Approximate values: calculated results with some random noise added.

With exchange and correlation described by approximate r2SCAN meta-GGA, the free energy of segregation to grain boundaries for the Se impurity in Ta at T = 600 K is -2.90 eV.
The free energy of segregation to grain boundaries that approximate r2SCAN meta-GGA assigns to the Se impurity in Pt at T = 750 K is -0.82 eV.
Checked the approximate r2SCAN meta-GGA free energy of segregation to grain boundaries for C in Pd at 900 K and got about -0.16 eV.
The approximate r2SCAN meta-GGA functional places the free energy of segregation to grain boundaries for the Ni impurity in Ir at T = 850 K at about -0.16 eV.
